Surrogate-model predictions

sinoite (Si2N2O), Te occupying one O site adjacent to In occupying one Si site / estimated HSE06 (remark: shallow levels aren't counted) / 0/-1 charge-state transition energy above the VBM: 2.52 eV
bulk 2H-WSe2, single As atom replacing Se immediately neighbouring a single Zn atom replacing W / surrogate HSE06 (remark: shallow levels aren't counted) / location of ε(+1/0) above the valence band edge: 0.05 eV
α-quartz SiO2, nearest-neighbour configuration of As substituting for Si and the K_Si substitutional defect / estimated HSE06 (remark: shallow levels aren't counted) / -1/-2 thermodynamic level (from VBM): 3.02 eV
C (Fd-3m), N at a C site next to Ni at a C site / ML-HSE06 (remark: shallow levels aren't counted) / E(0/-1) − E_VBM: 2.93 eV
monoclinic HfO2 (P21/c), nearest-neighbor pair of an iron interstitial and a vacancy on the hafnium site / estimated HSE06 (remark: shallow levels aren't counted) / thermodynamic charge transition level (0/-1) from the valence band: 2.09 eV
bixbyite Y2O3, Ga on Y's site next to Se on O's site / surrogate HSE06 (remark: shallow levels aren't counted) / energy of the 0/-2 transition above the valence band top: 5.08 eV
α-Al2O3, F atom occupying an O site paired with an extra, interstitial Cr atom / surrogate HSE06 (remark: shallow levels aren't counted) / (0/-1) level measured from the valence band maximum: 6.91 eV
2H-AlN, Mn on Al's site next to interstitial Cl / ML-estimated HSE06 (remark: shallow levels aren't counted) / thermodynamic charge transition level (+1/0) from the valence band: 1.8 eV
cubic InP (F-43m), Ga occupying one P site paired with substitutional Se on the P site at nearest-neighbour distance / ML-estimated HSE06 (remark: shallow levels aren't counted) / energy of the 0/-1 transition above the valence band top: 0.88 eV
baddeleyite (ZrO2), 1NN complex of F substituting for O with a single Si atom replacing O / ML-estimated HSE06 (remark: shallow levels aren't counted) / E(+7/+5) − E_VBM: 2.15 eV
molybdenite (MoS2) (P63/mmc), Ba on Mo's site next to a vacancy of Mo / surrogate HSE06 (remark: shallow levels aren't counted) / transition level above valence band (-1/-2): 0.88 eV
3C-SiC, Lu occupying one Si site and Ge substituting for Si on neighbouring sites / ML-predicted HSE06 (remark: shallow levels aren't counted) / location of ε(+1/0) above the valence band edge: 0.14 eV